Machine-learning estimates, not calculations

Formula, Functional, Work of separation [J/m²]
P-3m1 PdTe2(0001) on Fd-3m MgCu2(111), ML-predicted r²SCAN+rVV10, 1.71
P-3m1 Ag2F(10-10) deposited on P21/m ZrTe3(001), ML-predicted r²SCAN+rVV10, 0.73